Estimates only: a machine-learned model predicted what each named method would give, and no value below is a calculation or measurement. Some random noise has been added.

If you need the pair binding energy for the first-neighbour pair formed by Fe substituting for Ga and Se substituting for As in zinc-blende GaAs (remark: all defects neutral), ML-estimated HSE06 gives 0.9 eV.
Note that the ML-estimated HSE06 binding energy (energy released when two neutral defects form a neutral pair) for P substituting for O adjacent to a single Li interstitial in ZrO2 is 2.8 eV.
In the ML-estimated HSE06 description of Te on the N sublattice immediately neighbouring vanadium on the Ga sublattice in wurtzite GaN, the binding energy (energy released when two neutral defects form a neutral pair) is 0.5 eV.
At the ML-estimated HSE06 level, the pair binding strength (energy by which the neutral pair lies below its separate neutral constituents) for a pair of adjacent defects in zinc-blende CdTe comprising a single Fe atom replacing Cd and S at a site normally held by Te is 0.68 eV.
When the Ag_Si substitutional defect and a single H atom replacing C side by side in 3C-SiC is treated with ML-estimated HSE06, the neutral-state binding energy is about 2.3 eV.
